Approximate values from a learned model for materials that may not exist (not calculations):

We ran ML-RPBE on a Hf2PtFBN(0001) slab (P-3m1) and found that its E_ad of O using RPBE is 1.69 eV.
When the (100) surface plane of P2O2(TeO3) (Aem2) is calculated with an ML model of the study of adsorption in HSE06+D4 (starting from r2SCAN's structures), the E_ads of CO (HSE06+D4) is -0.28 eV.
When the (10-13) surface of GeSb4S7 (P-3m1) is calculated with ML-r2SCAN meta-GGA, the E_ad of H using r²SCAN is 0.37 eV.
We ran ML-RPBE on the (112) surface of TaTePt2 (I4/mmm) and found that its E_ad of H using RPBE is -0.18 eV.
When the (10-12) surface plane of Ta8Ni7B6 (tantalum nickel boride) (P-6) is calculated with ML-r2SCAN meta-GGA, the E_ad of F using r²SCAN is -2.37 eV.
When the (10-13) surface of ScAl2Si2 (P-3m1) is calculated with an ML model of the study of adsorption in HSE06 (starting from r2SCAN's structures), the E_ads of HCOO (HSE06) is -2.72 eV.
When the (010) surface plane of HfMoN2 (hafnium molybdenum nitride) (Pmmn) is calculated with an ML model of the study of adsorption in HSE06 (starting from r2SCAN's structures), the ΔE_O* (HSE06) is -1.09 eV.
When the (001) surface plane of PmCu9Si4 (promethium copper silicide) (I4/mcm) is calculated with ML-r2SCAN meta-GGA, the E_ad of O using r²SCAN is -1.01 eV.
When the (100) surface plane of Cr13P3 (chromium phosphide) (Pm-3m) is calculated with an ML model of the study of adsorption in HSE06 (starting from r2SCAN's structures), the E_ads of OH (HSE06) is -1.61 eV.
We ran ML-RPBE on the (121) surface plane of Nb3Fe4Ge4 (niobium iron germanide) (Immm) and found that its E_ad of O using RPBE is -1.07 eV.
We ran ML-RPBE on an intermetallic Bi4Cu4Ti(112) slab (I4/mmm) and found that its E_ad of C using RPBE is 3.24 eV.
We ran ML-RPBE on the (211) surface of Ni2Zn (I4/mcm) and found that its E_ad of O using RPBE is 0.23 eV.
We ran ML-RPBE on an intermetallic Rh5PtZn6(010) slab (Cmmm) and found that its E_ad of O using RPBE is 0.87 eV.
When the (01-12) surface plane of WVO3 (tungsten vanadium oxide) (R-3) is calculated with ML-r2SCAN meta-GGA, the H2O adsorption energy using the regularized-restored SCAN (r²SCAN) functional is -0.99 eV.
We ran ML-r2SCAN meta-GGA on an intermetallic Al3Ni4Ag(103) slab (P4/mmm) and found that its E_ad of O using r²SCAN is -0.99 eV.
When the (10-1) surface plane of Ca2Zn5O7 (calcium zinc oxide) (P21) is calculated with ML-RPBE, the CO adsorption energy using the revised PBE functional of Hammer, Hansen and Nørskov is -0.56 eV.
When the (100) surface of HfZr11V21N29 (Pm-3m) is calculated with an ML model of the study of adsorption in HSE06 (starting from r2SCAN's structures), the ΔE_N* (HSE06) is -0.58 eV.
We ran ML-RPBE on the (100) surface plane of Co5PtTe12 (cobalt platinum telluride) (C2/m) and found that its CO adsorption energy using the revised PBE functional of Hammer, Hansen and Nørskov is -0.44 eV.
We ran an ML model of the study of adsorption in HSE06+D4 (starting from r2SCAN's structures) on an intermetallic Rh2HfGa(112) slab (I4/mmm) and found that its E_ads of NH (HSE06+D4) is -0.62 eV.
When a Tb3Mn4Al6B6Ir6(001) slab (Fddd) is calculated with ML-RPBE, the E_ad of O using RPBE is -1.83 eV.
When the (010) surface of Y2Rh2Bi (Cmmm) is calculated with an ML model of the study of adsorption in HSE06 (starting from r2SCAN's structures), the ΔE_Cl* (HSE06) is -2.04 eV.
We ran ML-RPBE on an AgCoAs6S12(001) slab (C2/m) and found that its E_ad of H using RPBE is 0.21 eV.
When an intermetallic Y3Pd2Ga(0001) slab (P-3m1) is calculated with ML-RPBE, the CH3 adsorption energy using the revised PBE functional of Hammer, Hansen and Nørskov is 0.41 eV.
When the (10-14) surface plane of AgPrTe2 (silver praseodymium telluride) (R-3m) is calculated with ML-r2SCAN meta-GGA, the E_ad of O using r²SCAN is 0.87 eV.
When the (310) surface of PdSi (Cmmm) is calculated with an ML model of the study of adsorption in HSE06+D4 (starting from r2SCAN's structures), the E_ads of CO (HSE06+D4) is -0.74 eV.
When an intermetallic Sc3Zn4Ga4(001) slab (Immm) is calculated with ML-RPBE, the E_ad of H using RPBE is -0.23 eV.
We ran ML-RPBE on the (310) surface plane of Ba2Gd2O7 (barium gadolinium oxide) (Fd-3m) and found that its E_ad of H using RPBE is -1.67 eV.
We ran an ML model of the study of adsorption in HSE06 (starting from r2SCAN+rVV10's structures) on a SrB4O7(101) slab (Pnma) and found that its ΔE_O* (HSE06) is 2.93 eV.
We ran an ML model of the study of adsorption in HSE06 (starting from r2SCAN's structures) on the (0001) surface plane of Lu2O3 (lutetium oxide) (P-3m1) and found that its E_ads of OH (HSE06) is 2.02 eV.
We ran ML-RPBE on the (21-30) surface plane of Ca3RhAl3Si2 (calcium rhodium aluminum silicide) (P-62m) and found that its E_ad of N using RPBE is -0.94 eV.
We ran an ML model of the study of adsorption in HSE06 (starting from r2SCAN's structures) on an intermetallic Mn10Co5Pt9(010) slab (P21212) and found that its E_ads of CO (HSE06) is -1.54 eV.
When the (110) surface plane of Ag3Si2 (silver silicide) (Cmcm) is calculated with ML-RPBE, the E_ad of C using RPBE is 3.41 eV.